Rough figures, taken from calculations and perturbed at random

Formula & Space group & System & Theory & Remark & Result \\
\hline
beta-trisilicon tetranitride & - & $\mathrm{O_{N}}$-$\mathrm{V_{Si}}$ pair & approximate hybrid DFT (HSE06) & the host may rearrange around O_N–v_Si(0); O_N–v_Si can rearrange into a lower defect; v_Si can rearrange into a lower defect & binding energy (positive if they attract) (O_N(+1) + v_Si(-1) → O_N–v_Si(0)) 2.52 eV \\
3C-carborundum & F-43m, #216 & $\mathrm{N_{C}}$-$\mathrm{O_{C}}$ pair & approximate hybrid DFT (HSE06) & - & binding energy (positive if they attract) (N_C(+1) + O_C(+1) → N_C–O_C(+2)) -0.52 eV \\
wurtzite aluminium nitride & P6$_{3}$mc, #186 & $\mathrm{O_{N}}$-$\mathrm{Zr_{Al}}$ pair & approximate hybrid DFT (HSE06) & - & binding energy (positive if they attract) (O_N(+1) + Zr_Al(-1) → O_N–Zr_Al(0)) 1.09 eV \\
monoclinic ZrO2 & P21/c & F on O's site next to Ti on Zr's site & approximate hybrid DFT (HSE06) & - & binding energy (positive if they attract) (F_O(+1) + Ti_Zr(-1) → F_O–Ti_Zr(0)) 0.42 eV \\
diamond-cubic germanium & - & $\mathrm{N_{Ge}}$-$\mathrm{S_{Ge}}$ pair & approximate hybrid DFT (HSE06) & - & binding energy (positive if they attract) (N_Ge(0) + S_Ge(+1) → N_Ge–S_Ge(+1)) 2.18 eV \\
diamond cubic elemental silicon & Fd-3m, #227 & $\mathrm{Bi_{Si}}$-$\mathrm{Se_{Si}}$ pair & approximate hybrid DFT (HSE06) & - & binding energy (positive if they attract) (Fermi level at the valence band's top) -0.71 eV \\
cubic diamond (carbon) & - & $\mathrm{Al_{C}}$-$\mathrm{S_{C}}$ pair & approximate hybrid DFT (HSE06) & - & binding energy (positive if they attract) (Fermi level at mid-gap) 2.53 eV \\
hexagonal lanthanum sesquioxide & P-3m1, #164 & $\mathrm{F_{O}}$-$\mathrm{V_{La}}$ pair & approximate hybrid DFT (HSE06) & F_O–v_La can rearrange into a lower defect & binding energy (positive if they attract) (F_O(-1) + v_La(-3) → F_O–v_La(-4)) 0.05 eV \\
HfO2 & Pca21 & N on O's site next to a vacancy of O & approximate hybrid DFT (HSE06) & the host may rearrange around N_O–v_O(+7); N_O–v_O(+7) may not be converged; the host may rearrange around N_O(+5); N_O(+5) may not be converged; a level of N_O–v_O may be missing & binding energy (positive if they attract) (N_O(+5) + v_O(+2) → N_O–v_O(+7)) -0.73 eV \\
alpha-quartz silicon(IV) oxide & P3$_{2}$21, #154 & $\mathrm{B_{Si}}$-$\mathrm{F_{O}}$ pair & approximate hybrid DFT (HSE06) & the host may rearrange around F_O(0) & binding energy (positive if they attract) (between neutral defects) 7.15 eV \\
sapphire (aluminum(III) oxide) & - & $\mathrm{Y_{Al}}$-$\mathrm{V_{Al}}$ pair & approximate hybrid DFT (HSE06) & Y_Al–v_Al(+2) can rearrange into a lower defect; the host may rearrange around Y_Al–v_Al(+2); Y_Al–v_Al can rearrange into a lower defect; v_Al(+2) can rearrange into a lower defect; the host may rearrange around v_Al(+2); v_Al can rearrange into a lower defect & binding energy (positive if they attract) (Y_Al(0) + v_Al(+2) → Y_Al–v_Al(+2)) 1.04 eV \\
bixbyite In2O3 & Ia-3 & Mg on In's site next to N on O's site & approximate hybrid DFT (HSE06) & - & binding energy (positive if they attract) (Mg_In(-1) + N_O(+3) → Mg_In–N_O(+2)) 2.48 eV \\
wurtzite zinc monoxide & P6$_{3}$mc, #186 & $\mathrm{Cu_{Zn}}$-$\mathrm{Li_{i}}$ pair & approximate hybrid DFT (HSE06) & - & binding energy (positive if they attract) (Cu_Zn(0) + Li_i(+1) + e⁻ → Cu_Zn–Li_i(0)) 1.22 eV \\
CuAu-type In$_{0.5}$Ga$_{0.5}$As & - & $\mathrm{Si_{Ga}}$-$\mathrm{Zn_{Ga}}$ pair, an ordered alloy & approximate hybrid DFT (HSE06) & - & binding energy (positive if they attract) (Fermi level at the valence band's top) 0.26 eV \\
HfZrO4 & Pc & Ga on Hf's site next to La on Hf's site, an ordered alloy & approximate hybrid DFT (HSE06) & the host may rearrange around Ga_Hf–La_Hf(+1); a lower state of Ga_Hf–La_Hf(+1) may be missing; the host may rearrange around La_Hf(+1) & binding energy (positive if they attract) (Ga_Hf(0) + La_Hf(+1) → Ga_Hf–La_Hf(+1)) 1.84 eV \\
wurtzite gallium mononitride & P6$_{3}$mc, #186 & $\mathrm{Li_{Ga}}$-$\mathrm{Zn_{Ga}}$ pair & approximate hybrid DFT (HSE06) & the host may rearrange around Li_Ga–Zn_Ga(+1); a lower state of Li_Ga–Zn_Ga(+1) may be missing & binding energy (positive if they attract) (Li_Ga(+1) + Zn_Ga(0) → Li_Ga–Zn_Ga(+1)) 1.21 eV \\
α-tin(II) oxide & P4/nmm, #129 & $\mathrm{Ga_{Sn}}$-$\mathrm{Na_{Sn}}$ pair & approximate hybrid DFT (HSE06) & - & binding energy (positive if they attract) (Fermi level at the valence band's top) 0.19 eV \\
rutile tin(IV) oxide & P4$_{2}$/mnm, #136 & $\mathrm{Nb_{Sn}}$-$\mathrm{Sb_{Sn}}$ pair & approximate hybrid DFT (HSE06) & - & binding energy (positive if they attract) (between neutral defects) 0.39 eV \\
β-gallium sesquioxide & - & $\mathrm{Ca_{Ga}}$-$\mathrm{Ti_{Ga}}$ pair & approximate hybrid DFT (HSE06) & - & binding energy (positive if they attract) (Ca_Ga(0) + Ti_Ga(+1) → Ca_Ga–Ti_Ga(+1)) 0.51 eV \\
2H-MoS2 & P63/mmc & Cl on S's site next to Cl on S's site & approximate hybrid DFT (HSE06) & - & binding energy (positive if they attract) (Cl_S(0) + Cl_S(0) → Cl_S–Cl_S(0)) 0.7 eV \\
zinc-blende gallium monoarsenide & F-43m, #216 & $\mathrm{Be_{Ga}}$-$\mathrm{V_{As}}$ pair & approximate hybrid DFT (HSE06) & v_As can rearrange into a lower defect & binding energy (positive if they attract) (Fermi level at the valence band's top) 0.83 eV \\
InGaZnO4 & P2/m & F on O's site next to Li on Zn's site, an ordered alloy & approximate hybrid DFT (HSE06) & - & binding energy (positive if they attract) (between neutral defects) 3.18 eV \\
hexagonal boron nitride & - & $\mathrm{Mg_{B}}$-$\mathrm{V_{B}}$ pair & approximate hybrid DFT (HSE06) & Mg_B–v_B(-1) has rearranged away from the named sites; Mg_B–v_B can rearrange into a lower defect; v_B can rearrange into a lower defect & binding energy (positive if they attract) (Fermi level at mid-gap) 1.93 eV \\
hafnon (hafnium(IV) silicate) & - & $\mathrm{Ti_{Hf}}$-$\mathrm{V_{Si}}$ pair & approximate hybrid DFT (HSE06) & the host may rearrange around Ti_Hf–v_Si(+1); a lower state of Ti_Hf–v_Si(+1) may be missing; Ti_Hf–v_Si can rearrange into a lower defect; v_Si(0) can rearrange into a lower defect; v_Si can rearrange into a lower defect & binding energy (positive if they attract) (Ti_Hf(+1) + v_Si(0) → Ti_Hf–v_Si(+1)) 3.19 eV \\
zinc-blende gallium monophosphide & F-43m, #216 & $\mathrm{V_{Ga}}$-$\mathrm{H_{i}}$ pair & approximate hybrid DFT (HSE06) & v_Ga can rearrange into a lower defect & binding energy (positive if they attract) (v_Ga(-2) + H_i(+1) → v_Ga–H_i(-1)) 2.39 eV \\
bixbyite yttrium sesquioxide & - & $\mathrm{O_{i}}$-$\mathrm{O_{i}}$ pair & approximate hybrid DFT (HSE06) & - & binding energy (positive if they attract) (O_i(0) + O_i(+1) → O_i–O_i(+1)) 0.49 eV \\
anatase titanium(IV) oxide & - & $\mathrm{V_{O}}$-$\mathrm{V_{Ti}}$ pair & approximate hybrid DFT (HSE06) & the host may rearrange around v_O–v_Ti(+2); a lower state of v_O–v_Ti(+2) may be missing; the host may rearrange around v_Ti(0) & binding energy (positive if they attract) (v_O(+2) + v_Ti(0) → v_O–v_Ti(+2)) 0.36 eV \\
sinoite (disilicon dinitride oxide) & - & $\mathrm{O_{N}}$-$\mathrm{V_{Si}}$ pair & approximate hybrid DFT (HSE06) & O_N–v_Si can rearrange into a lower defect; v_Si can rearrange into a lower defect & binding energy (positive if they attract) (O_N(+1) + v_Si(-1) → O_N–v_Si(0)) 3.56 eV \\
zinc-blende InP & F-43m & Be on In's site next to O on P's site & approximate hybrid DFT (HSE06) & - & binding energy (positive if they attract) (Be_In(-1) + O_P(+1) + 2 h⁺ → Be_In–O_P(+2)) 1.41 eV \\